Y (10-10)–monolayer SnO interface | ML-r²SCAN+rVV10 with HSE06 band edges (remark: this method failed a lab check) | n-type Schottky barrier height 1.75 eV
monolayer HfSe2 on CoSi2(110) | ML-r²SCAN+rVV10 with HSE06 band edges (remark: this method failed a lab check) | n-type Schottky barrier height 0.30 eV
Ru (0001)–monolayer arsenene interface | ML-r²SCAN+rVV10 with HSE06 band edges (remark: this method failed a lab check) | n-type Schottky barrier height 0.86 eV
Ru (10-11)–monolayer PtTe2 interface | ML-r²SCAN+rVV10 with HSE06 band edges (remark: this method failed a lab check) | n-type Schottky barrier height 1.07 eV